a-GeSbSe (atomic ratio Ge:Sb:Se = 29:23:48) | ML-r2SCAN+rVV10 (remark: a learned potential made the glass) | mass density (ρ): 5.04 g/cm³
a-HfSbS (atomic ratio Hf:Sb:S = 32:38:30) | ML-r2SCAN with HSE06's shift (remark: a learned potential made the glass; this method failed a lab check) | predicted Tauc gap: 1.46 eV
cubic Pd₂HfSn in Fm3̄m | ML-r2SCAN meta-GGA | B_0: 161 GPa
Ti-terminated Ti₂AlC(0001)/Au(111) interface | ML-r2SCAN+rVV10 (remark: this method failed a lab check) | separation work: 4.42 J/m2
orthorhombic Rb₆Sr₉Bi₂Se₂I₂₆ in F222 | ML-DD-r2SCANH with spin-orbit coupling | predicted VBM–CBM gap: 4.00 eV
amorphous SiO2/HfO2 with an oxide layer of 50% Al and 50% In | ML-r2SCAN meta-GGA (remark: a learned potential made the glass; this method failed a lab check; the HfO2 is largely crystalline) | V_th shift: -0.015 V
monoclinic (H₃O)Cl·H₂O in P2₁/c | ML-r2SCAN+rVV10 | electron band mass: 0.47 m_e
Nb7Zn8Fe28Cu in P-4m2, (112) surface | ML-r2SCAN meta-GGA | work function φ: 4.26 eV